Estimates for ideal, clean interfaces

antifluorite K₂S (111) covered by TaN (101̄0) (P6̄2m) / ML-predicted r2SCAN+rVV10 (remark: this method failed a lab check: work of separation) / work of separation: 1 J/m²
rhombohedral RbDyS₂ (101̄1) covered by tetragonal Ta₃B₂ (100) / ML-predicted r2SCAN+rVV10 (remark: this method failed a lab check: work of separation) / work of separation: 1.73 J/m²
F-43m CdTe(110) on Fm-3m CaF2(110) / ML-predicted r2SCAN+rVV10 / work of separation: 0.28 J/m²
marcasite-type OsSb₂ (101) covered by orthorhombic KO (010) / ML-predicted r2SCAN+rVV10 / work of separation: 0.85 J/m²